Surrogate-model predictions

NdCd(110)/NdAlO3(0001) junction / estimated r2SCAN+rVV10 (remark: this method failed a lab check: work of separation) / work of separation 1.49 J m⁻²
SrBi2O4(100)/CdZnTe2(001) [zincblende (100)] junction / estimated r2SCAN+rVV10 / work of separation 0.42 J m⁻²
Ba2ZrS4(110)/hexagonal GaN(10-10) junction / estimated r2SCAN+rVV10 / work of separation 0.89 J m⁻²
SrZnO2(100)/Ca3SiO(110) junction / estimated r2SCAN+rVV10 / work of separation 1.69 J m⁻²
RbTmO2(10-11)/MgGeAs2(110) junction / estimated r2SCAN+rVV10 / work of separation 0.75 J m⁻²
Ti5Si4(001)/HfIr3(111) junction / estimated r2SCAN+rVV10 / work of separation 4.52 J m⁻²
Ti2GaN(0001)/BaPd(010) junction / estimated r2SCAN+rVV10 / work of separation 1.44 J m⁻²
HfC(100)/Nb5Te4(110) junction / estimated r2SCAN+rVV10 / work of separation 0.87 J m⁻²
Sr(111)/tugarinovite-structured WO2(100) interface / estimated r2SCAN+rVV10 (remark: this method has passed no lab check, and failed one on pairs that react) / work of separation 1.74 J m⁻²
Ru(0001)/LaZn(110) junction / estimated r2SCAN+rVV10 / work of separation 3.45 J m⁻²
Ac(110)/Ti3InN(110) junction / estimated r2SCAN+rVV10 / work of separation 2.64 J m⁻²
TaB2(10-12)/Zr(10-10) junction / estimated r2SCAN+rVV10 / work of separation 4.48 J m⁻²